Rough figures, taken from calculations and perturbed at random

compound  space group  case  method  remark  result
ZrSiO4  I41/amd  F on O's site next to La on Zr's site  approximate HSE06  -  binding energy (positive if they attract) (between neutral defects) 5.87 eV
InGaZnO4  P2/m  Al(Zn)–Ga(Zn) pair, ordered alloy phase  approximate HSE06  -  binding energy (positive if they attract) (between neutral defects) -0.27 eV
diamond cubic Si  Fd-3m  Ge on Si's site next to interstitial H  approximate HSE06  -  binding energy (positive if they attract) (Ge_Si(0) + H_i(-1) → Ge_Si–H_i(-1)) 0.16 eV
3C-SiC  F-43m  N(C)–P(Si) pair  approximate HSE06  -  binding energy (positive if they attract) (N_C(+1) + P_Si(+1) → N_C–P_Si(+2)) -1.42 eV
CaF2  Fm-3m  La on Ca's site next to interstitial F  approximate HSE06  the host may rearrange around La_Ca–F_i(-2); the host may rearrange around La_Ca(-1)  binding energy (positive if they attract) (La_Ca(-1) + F_i(-1) → La_Ca–F_i(-2)) -0.4 eV
alpha-quartz SiO2  P3221  C on O's site next to interstitial H  approximate HSE06  -  binding energy (positive if they attract) (C_O(0) + H_i(+1) → C_O–H_i(+1)) 0.82 eV
alpha-Al2O3  R-3c  Cl(O)–O(i) pair  approximate HSE06  -  binding energy (positive if they attract) (between neutral defects) 4.42 eV
HfZrO4  Pc  Al on Hf's site next to Ta on Hf's site, an ordered alloy  approximate HSE06  the host may rearrange around Al_Hf–Ta_Hf(+2); the host may rearrange around Al_Hf(+1)  binding energy (positive if they attract) (Fermi level at the host's own trapped hole's level) 0.22 eV
monoclinic HfO2  P21/c  Sn(Hf)–Ti(Hf) pair  approximate HSE06  -  binding energy (positive if they attract) (between neutral defects) -0.46 eV
m-ZrO2  -  Mg(Zr)–Nb(Zr) pair  approximate HSE06  the host may rearrange around Mg_Zr–Nb_Zr(+2); the host may rearrange around Mg_Zr(+2)  binding energy (positive if they attract) (Fermi level at the host's own trapped hole's level) -0.33 eV
zinc blende Si0.5Ge0.5  -  C(Si)–Sb(Si) pair, ordered alloy phase  approximate HSE06  C_Si–Sb_Si(+1) can rearrange into a lower defect; C_Si(0) can rearrange into a lower defect  binding energy (positive if they attract) (Fermi level at the valence band's top) 0.27 eV
GaN  -  As(N)–C(Ga) pair  approximate HSE06  As_N–C_Ga(+1) can rearrange into a lower defect; As_N–C_Ga can rearrange into a lower defect  binding energy (positive if they attract) (between neutral defects) 1.32 eV